Output of a DFT surrogate for known or invented materials (not first-principles results)

With ML-HSE06 + spin-orbit coupling, we obtain for the Si₀.₁₅₆₂₅Ge₀.₈₄₃₇₅/Si₀.₀₃₁₂₅Ge₀.₉₆₈₇₅ heterojunction, strained to Si₀.₇₅Ge₀.₂₅ (001) (remark: this method failed a lab check) a valence band offset (Si₀.₁₅₆₂₅Ge₀.₈₄₃₇₅ relative to Si₀.₀₃₁₂₅Ge₀.₉₆₈₇₅) of -0.13 eV.

With ML-HSE06 + spin-orbit coupling, we obtain for the ZnS₀.₃₁₂₅Se₀.₁₈₇₅Te₀.₅/In₀.₀₆₂₅Al₀.₉₃₇₅As heterojunction, strained to GaAs (001) (remark: this method failed a lab check) a valence band offset (ZnS₀.₃₁₂₅Se₀.₁₈₇₅Te₀.₅ relative to In₀.₀₆₂₅Al₀.₉₃₇₅As) of 0.13 eV.

Calculations on the In₀.₄₃₇₅Ga₀.₅₆₂₅Sb/In₀.₀₆₂₅Al₀.₄₃₇₅Ga₀.₅Sb heterojunction, strained to GaSb (001) with ML-HSE06 + spin-orbit coupling (remark: this method failed a lab check) yield a valence band offset (In₀.₄₃₇₅Ga₀.₅₆₂₅Sb relative to In₀.₀₆₂₅Al₀.₄₃₇₅Ga₀.₅Sb) of 0.31 eV.

Calculations on In0.75Al0.1875Ga0.0625As/In0.4375Ga0.5625As on GaSb(110) with ML-HSE06 + spin-orbit coupling (remark: this method failed a lab check) yield a valence band offset (In₀.₇₅Al₀.₁₈₇₅Ga₀.₀₆₂₅As relative to In₀.₄₃₇₅Ga₀.₅₆₂₅As) of -0.18 eV.

With ML-HSE06 + spin-orbit coupling, we obtain for AlAs0.125P0.3125Sb0.5625/GaAs0.6875Sb0.3125 on InP(001) (remark: this method failed a lab check) a valence band offset (AlAs₀.₁₂₅P₀.₃₁₂₅Sb₀.₅₆₂₅ relative to GaAs₀.₆₈₇₅Sb₀.₃₁₂₅) of -0.42 eV.

With ML-HSE06 + spin-orbit coupling, we obtain for the In₀.₅₆₂₅Al₀.₄₃₇₅As₀.₄₃₇₅P₀.₅₆₂₅/In₀.₁₈₇₅Al₀.₁₈₇₅Ga₀.₆₂₅As heterojunction, strained to InP (001) (remark: this method failed a lab check) a valence band offset (In₀.₅₆₂₅Al₀.₄₃₇₅As₀.₄₃₇₅P₀.₅₆₂₅ relative to In₀.₁₈₇₅Al₀.₁₈₇₅Ga₀.₆₂₅As) of -0.41 eV.

Calculations on the In₀.₈₁₂₅Al₀.₁₈₇₅As₀.₅P₀.₅/GaAs heterojunction, strained to In₀.₃₇₅Ga₀.₆₂₅As (001) with ML-HSE06 + spin-orbit coupling (remark: this method failed a lab check) yield a valence band offset (In₀.₈₁₂₅Al₀.₁₈₇₅As₀.₅P₀.₅ relative to GaAs) of -0.34 eV.

Calculations on the In₀.₁₂₅Al₀.₈₇₅P/GaP heterojunction, strained to Ge (001) with ML-HSE06 + spin-orbit coupling (remark: this method failed a lab check) yield a valence band offset (In₀.₁₂₅Al₀.₈₇₅P relative to GaP) of -0.57 eV.

Calculations on the In₀.₈₁₂₅Ga₀.₁₈₇₅As₀.₈₇₅Sb₀.₁₂₅/In₀.₀₆₂₅Ga₀.₉₃₇₅Sb heterojunction, strained to In₀.₃₇₅Al₀.₆₂₅As (001) with ML-HSE06 + spin-orbit coupling (remark: this method failed a lab check) yield a valence band offset (In₀.₈₁₂₅Ga₀.₁₈₇₅As₀.₈₇₅Sb₀.₁₂₅ relative to In₀.₀₆₂₅Ga₀.₉₃₇₅Sb) of -0.62 eV.

With ML-HSE06 + spin-orbit coupling, we obtain for the In₀.₅Ga₀.₅Sb/In₀.₀₆₂₅Ga₀.₉₃₇₅Sb heterojunction, strained to GaSb (110) (remark: this method failed a lab check) a valence band offset (In₀.₅Ga₀.₅Sb relative to In₀.₀₆₂₅Ga₀.₉₃₇₅Sb) of 0.17 eV.

Calculations on the In₀.₁₈₇₅Ga₀.₈₁₂₅As₀.₁₂₅Sb₀.₈₇₅/In₀.₃₁₂₅Al₀.₅₆₂₅Ga₀.₁₂₅Sb heterojunction, strained to InP (001) with ML-HSE06 + spin-orbit coupling (remark: this method failed a lab check) yield a valence band offset (In₀.₁₈₇₅Ga₀.₈₁₂₅As₀.₁₂₅Sb₀.₈₇₅ relative to In₀.₃₁₂₅Al₀.₅₆₂₅Ga₀.₁₂₅Sb) of 0.12 eV.

With ML-HSE06 + spin-orbit coupling, we obtain for AlAs0.5P0.5/Hg0.25Zn0.5Cd0.25S on GaAs(110) (remark: this method failed a lab check) a valence band offset (AlAs₀.₅P₀.₅ relative to Hg₀.₂₅Zn₀.₅Cd₀.₂₅S) of 0.69 eV.

Calculations on the Al₀.₁₂₅Ga₀.₈₇₅As/Al₀.₈₁₂₅Ga₀.₁₈₇₅As₀.₆₂₅Sb₀.₃₇₅ heterojunction, strained to GaAs (110) with ML-HSE06 + spin-orbit coupling (remark: this method failed a lab check) yield a valence band offset (Al₀.₁₂₅Ga₀.₈₇₅As relative to Al₀.₈₁₂₅Ga₀.₁₈₇₅As₀.₆₂₅Sb₀.₃₇₅) of -0.30 eV.

Calculations on InP/Al0.25Ga0.75As0.25Sb0.75 on InP(110) with ML-HSE06 + spin-orbit coupling (remark: this method failed a lab check) yield a valence band offset (InP relative to Al₀.₂₅Ga₀.₇₅As₀.₂₅Sb₀.₇₅) of -1.00 eV.

Calculations on the Si₀.₈₇₅Sn₀.₁₂₅/Si₀.₇₈₁₂₅Ge₀.₂₁₈₇₅ heterojunction, strained to Ge (110) with ML-HSE06 + spin-orbit coupling (remark: this method failed a lab check) yield a valence band offset (Si₀.₈₇₅Sn₀.₁₂₅ relative to Si₀.₇₈₁₂₅Ge₀.₂₁₈₇₅) of 0.04 eV.

Calculations on the InSb/MgS₀.₆₂₅Te₀.₃₇₅ heterojunction, strained to InP (001) with ML-HSE06 + spin-orbit coupling (remark: this method failed a lab check) yield a valence band offset (InSb relative to MgS₀.₆₂₅Te₀.₃₇₅) of 2.07 eV.

Calculations on the Cd₀.₇₅Mg₀.₂₅S₀.₉₃₇₅Te₀.₀₆₂₅/Al₀.₃₁₂₅Ga₀.₆₈₇₅As₀.₂₅Sb₀.₇₅ heterojunction, strained to InP (001) with ML-HSE06 + spin-orbit coupling (remark: this method failed a lab check) yield a valence band offset (Cd₀.₇₅Mg₀.₂₅S₀.₉₃₇₅Te₀.₀₆₂₅ relative to Al₀.₃₁₂₅Ga₀.₆₈₇₅As₀.₂₅Sb₀.₇₅) of -1.80 eV.

Calculations on the GaAs₀.₁₂₅Sb₀.₈₇₅/In₀.₆₂₅Al₀.₃₇₅As heterojunction, strained to InP (001) with ML-HSE06 + spin-orbit coupling (remark: this method failed a lab check) yield a valence band offset (GaAs₀.₁₂₅Sb₀.₈₇₅ relative to In₀.₆₂₅Al₀.₃₇₅As) of 0.93 eV.

With ML-HSE06 + spin-orbit coupling, we obtain for Al0.375Ga0.625As0.25Sb0.75/In0.25Ga0.75As0.25Sb0.75 on GaSb(110) (remark: this method failed a lab check) a valence band offset (Al₀.₃₇₅Ga₀.₆₂₅As₀.₂₅Sb₀.₇₅ relative to In₀.₂₅Ga₀.₇₅As₀.₂₅Sb₀.₇₅) of -0.14 eV.

With ML-HSE06 + spin-orbit coupling, we obtain for the In₀.₈₁₂₅Al₀.₁₈₇₅As/In₀.₁₈₇₅Al₀.₈₁₂₅As₀.₅₆₂₅Sb₀.₄₃₇₅ heterojunction, strained to In₀.₃₇₅Al₀.₆₂₅As (001) (remark: this method failed a lab check) a valence band offset (In₀.₈₁₂₅Al₀.₁₈₇₅As relative to In₀.₁₈₇₅Al₀.₈₁₂₅As₀.₅₆₂₅Sb₀.₄₃₇₅) of -0.11 eV.

Calculations on In0.1875Ga0.8125N/In0.0625Al0.875Ga0.0625N on GaN(0001) with ML-HSE06 + spin-orbit coupling (remark: this method failed a lab check) yield a valence band offset (In₀.₁₈₇₅Ga₀.₈₁₂₅N relative to In₀.₀₆₂₅Al₀.₈₇₅Ga₀.₀₆₂₅N) of 0.73 eV.

With ML-HSE06 + spin-orbit coupling, we obtain for the In₀.₂₅Al₀.₇₅P/InAs₀.₀₆₂₅P₀.₆₂₅Sb₀.₃₁₂₅ heterojunction, strained to InAs (001) (remark: this method failed a lab check) a valence band offset (In₀.₂₅Al₀.₇₅P relative to InAs₀.₀₆₂₅P₀.₆₂₅Sb₀.₃₁₂₅) of -0.47 eV.

With ML-HSE06 + spin-orbit coupling, we obtain for In0.9375Ga0.0625As/InSb on GaAs(001) (remark: this method failed a lab check) a valence band offset (In₀.₉₃₇₅Ga₀.₀₆₂₅As relative to InSb) of -1.09 eV.

With ML-HSE06 + spin-orbit coupling, we obtain for In0.1875Ga0.8125P/In0.125Al0.875As on GaAs(110) (remark: this method failed a lab check) a valence band offset (In₀.₁₈₇₅Ga₀.₈₁₂₅P relative to In₀.₁₂₅Al₀.₈₇₅As) of 0.01 eV.

Calculations on Al0.5Ga0.5Sb/AlAs0.125Sb0.875 on GaSb(001) with ML-HSE06 + spin-orbit coupling (remark: this method failed a lab check) yield a valence band offset (Al₀.₅Ga₀.₅Sb relative to AlAs₀.₁₂₅Sb₀.₈₇₅) of 0.30 eV.

With ML-HSE06 + spin-orbit coupling, we obtain for the Al₀.₁₂₅Ga₀.₈₇₅As₀.₂₅P₀.₇₅/GaAs₀.₁₈₇₅P₀.₈₁₂₅ heterojunction, strained to GaAs (001) (remark: this method failed a lab check) a valence band offset (Al₀.₁₂₅Ga₀.₈₇₅As₀.₂₅P₀.₇₅ relative to GaAs₀.₁₈₇₅P₀.₈₁₂₅) of -0.06 eV.

Calculations on the InN/In₀.₅Ga₀.₅As heterojunction, strained to InAs₀.₈₁₂₅P₀.₁₈₇₅ (001) with ML-HSE06 + spin-orbit coupling (remark: this method failed a lab check) yield a valence band offset (InN relative to In₀.₅Ga₀.₅As) of -0.30 eV.

Calculations on GaAs/Al0.9375Ga0.0625As0.5P0.5 on GaP(110) with ML-HSE06 + spin-orbit coupling (remark: this method failed a lab check) yield a valence band offset (GaAs relative to Al₀.₉₃₇₅Ga₀.₀₆₂₅As₀.₅P₀.₅) of 0.92 eV.

With ML-HSE06 + spin-orbit coupling, we obtain for AlSb/In0.25Al0.75As0.1875Sb0.8125 on In0.125Al0.875Sb(001) (remark: this method failed a lab check) a valence band offset (AlSb relative to In₀.₂₅Al₀.₇₅As₀.₁₈₇₅Sb₀.₈₁₂₅) of -0.05 eV.

With ML-HSE06 + spin-orbit coupling, we obtain for the Al₀.₆₂₅Ga₀.₃₇₅Sb/In₀.₀₆₂₅Al₀.₉₃₇₅Sb heterojunction, strained to In₀.₆₈₇₅Ga₀.₃₁₂₅Sb (001) (remark: this method failed a lab check) a valence band offset (Al₀.₆₂₅Ga₀.₃₇₅Sb relative to In₀.₀₆₂₅Al₀.₉₃₇₅Sb) of 0.17 eV.

With ML-HSE06 + spin-orbit coupling, we obtain for the Al₀.₇₅Ga₀.₂₅N/ZnO heterojunction, strained to Cd₀.₁₂₅Zn₀.₈₇₅O (101̄0) (remark: this method failed a lab check) a valence band offset (Al₀.₇₅Ga₀.₂₅N relative to ZnO) of -0.29 eV.

Calculations on the Al₀.₄₃₇₅Ga₀.₅₆₂₅N/In₀.₃₇₅Ga₀.₆₂₅N heterojunction, strained to GaN (0001) with ML-HSE06 + spin-orbit coupling (remark: this method failed a lab check) yield a valence band offset (Al₀.₄₃₇₅Ga₀.₅₆₂₅N relative to In₀.₃₇₅Ga₀.₆₂₅N) of -0.69 eV.